Estimated by a model fitted to DFT

orthorhombic Pd<sub>3</sub>S (111) covered by tetragonal ZrAl<sub>3</sub> (101) by ML-r²SCAN+rVV10 → W<sub>sep</sub> 4.4 J/m2
tetragonal V<sub>8</sub>N (110) covered by L12 ThRh<sub>3</sub> (110) by ML-r²SCAN+rVV10 → W<sub>sep</sub> 5.9 J/m2
bcc Ta (110) covered by tetragonal Ta<sub>2</sub>Ni (110) by ML-r²SCAN+rVV10 → W<sub>sep</sub> 5.1 J/m2
Pt(111) on Ta2Si(112) (CuAl2 structure) by ML-r²SCAN+rVV10 (remark: this method has passed no lab check, and failed one on pairs that react) → W<sub>sep</sub> 4.9 J/m2
hexagonal Ru (10-11) covered by tetragonal InBi (001) by ML-r²SCAN+rVV10 → W<sub>sep</sub> 2.4 J/m2
cubic PbTe (100) covered by tetragonal K<sub>2</sub>MgH<sub>4</sub> (001) by ML-r²SCAN+rVV10 → W<sub>sep</sub> 0.3 J/m2
tetragonal CuInS<sub>2</sub> (101) covered by monoclinic ZnSiO<sub>3</sub> (110) by ML-r²SCAN+rVV10 → W<sub>sep</sub> 0.9 J/m2
orthorhombic Zn<sub>2</sub>SnO<sub>4</sub> (001) [spinel (100)] covered by rock-salt LiF (100) by ML-r²SCAN+rVV10 → W<sub>sep</sub> 0.7 J/m2
cubic MgAg (111) covered by hexagonal Ti (0001) by ML-r²SCAN+rVV10 → W<sub>sep</sub> 2.8 J/m2
Fddd TiSi2(010) on I4/mcm TiSb2(112) by ML-r²SCAN+rVV10 → W<sub>sep</sub> 2 J/m2
Cd(0001) on CaF2(111) (fluorite structure) by ML-r²SCAN+rVV10 (remark: this method failed a lab check: a work of adhesion's change between two substrates) → W<sub>sep</sub> 0.3 J/m2
Pm-3m Ni3Si(100) on Pna21 MgGeN2(100) by ML-r²SCAN+rVV10 (remark: this method failed a lab check: work of separation) → W<sub>sep</sub> 2.7 J/m2
monoclinic Al<sub>2</sub>O<sub>3</sub> (100) covered by monoclinic Ni<sub>3</sub>Sn<sub>4</sub> (001) by ML-r²SCAN+rVV10 (remark: this method failed a lab check: work of separation) → W<sub>sep</sub> 0.5 J/m2
rhombohedral AgScO<sub>2</sub> (0001) covered by tetragonal Mo<sub>5</sub>Ge<sub>3</sub> (101) by ML-r²SCAN+rVV10 (remark: this method failed a lab check: work of separation) → W<sub>sep</sub> 2.6 J/m2
K3OI(100) on BaSnF6(10-10) by ML-r²SCAN+rVV10 → W<sub>sep</sub> 0.9 J/m2
cubic SrN<sub>2</sub>O<sub>6</sub> (110) covered by orthorhombic SrRuO<sub>3</sub> (100) by ML-r²SCAN+rVV10 (remark: this method failed a lab check: work of separation) → W<sub>sep</sub> 1.2 J/m2
orthorhombic W<sub>2</sub>C (010) covered by tetragonal Nb<sub>5</sub>Se<sub>4</sub> (110) by ML-r²SCAN+rVV10 → W<sub>sep</sub> 2.9 J/m2
hexagonal ScB<sub>2</sub> (11-20) covered by D022 NbGa<sub>3</sub> (112) by ML-r²SCAN+rVV10 → W<sub>sep</sub> 3.4 J/m2
rhombohedral TlBiS<sub>2</sub> (0001) covered by delafossite CuCrO<sub>2</sub> (1-102) by ML-r²SCAN+rVV10 → W<sub>sep</sub> 0.4 J/m2
tetragonal InGaAs<sub>2</sub> (100) [zincblende (110)] covered by rhombohedral Ni<sub>3</sub>S<sub>2</sub> (10-11) by ML-r²SCAN+rVV10 (remark: this method failed a lab check: work of separation) → W<sub>sep</sub> 0.9 J/m2
Al (111) coating on CaCO<sub>3</sub> (10−14) by ML-r²SCAN+rVV10 (remark: this method failed a lab check: a work of adhesion's change between two substrates) → W<sub>sep</sub> 0.6 J/m2
P21/m ZrTe3(001) on I41md NbP(001) by ML-r²SCAN+rVV10 → W<sub>sep</sub> 2.2 J/m2
Cu (111) coating on RuB<sub>2</sub> (110) by ML-r²SCAN+rVV10 (remark: this method has passed no lab check, and failed one on pairs that react) → W<sub>sep</sub> 3.4 J/m2
Ir (001) coating on Sn-terminated Ti<sub>2</sub>SnC (0001) by ML-r²SCAN+rVV10 (remark: this method has passed no lab check, and failed one on pairs that react) → W<sub>sep</sub> 4.3 J/m2